Estimates for ideal, clean interfaces

Calculations on Fm-3m SrCl2(111) with a Fddd TiSi2(001) overlayer with ML-predicted r²SCAN+rVV10 (remark: this method failed a lab check: work of separation) yield a work of separation of 0.88 J/m².
With ML-predicted r²SCAN+rVV10, we obtain for P6/mmm SrPd5(11-21) with a P6_3/mmc ZrNi3(0001) overlayer a work of separation of 3.37 J/m².
With ML-predicted r²SCAN+rVV10, we obtain for Fd-3m SrPd2(110) with a P4/mmm FePt(001) overlayer a work of separation of 3.19 J/m².
With ML-predicted r²SCAN+rVV10, we obtain for Fm-3m NaH(100) with a Fm-3m RbBr(100) overlayer a work of separation of 0.2 J/m².